## amorphous Sb₄₁Sn₁₈Se₄₁
ML-r2SCAN+rVV10 results
remark: a learned potential made the glass
energy of formation: -0.1 eV per atom

## amorphous Al₃₂Se₆₈
ML-r2SCAN+rVV10 results
remark: a learned potential made the glass
energy of formation: -0.7 eV per atom

## amorphous Ge51Hf29Zr20 oxide
ML-r2SCAN+rVV10 results
remark: a learned potential made the glass
energy of formation: -2.7 eV per atom

## amorphous 43.9Bi₂O₃–56.1ZrO₂ (mol%)
ML-r2SCAN+rVV10 results
remark: a learned potential made the glass
energy of formation: -2.3 eV per atom

## amorphous 66.1Al₂O₃–26.1HfO₂–7.8Y₂O₃ (mol%)
ML-r2SCAN+rVV10 results
remark: a learned potential made the glass
energy of formation: -3.4 eV per atom

## amorphous 65.4Nb₂O₅–21.5Al₂O₃–13.1GeO₂ (mol%)
ML-r2SCAN+rVV10 results
remark: a learned potential made the glass
energy of formation: -2.8 eV per atom

## amorphous Zn54Ta25Zr21
ML-DFT (r2SCAN) results
remark: a learned potential made the glass
energy of formation: 0.0 eV per atom

## amorphous Si₂₀As₁₂Te₆₈
ML-r2SCAN+rVV10 results
remark: a learned potential made the glass
energy of formation: 0.1 eV per atom